Calculated results with some random noise added

o-HfO2 [Pca21], single Al atom replacing Hf in the first coordination shell of the Si_Hf substitutional defect by approximate HSE06 => transition level below conduction band (0/-1) 4.54 eV
cubic BN, single N vacancy as a nearest neighbour of S on the N sublattice by approximate HSE06 (remark: S_N–v_N(0) can rearrange into a lower defect; S_N–v_N(-2) can rearrange into a lower defect; S_N–v_N(-2) has rearranged away from the named sites; S_N–v_N can rearrange into a lower defect) => 0/-2 level below the conduction band minimum 0.52 eV